Estimates for ideal, clean interfaces

We ran ML-r2SCAN+rVV10 on cubic GaAs(100) with a tetragonal LaCuOS(102) overlayer and found that its work of separation is 0.98 J/m².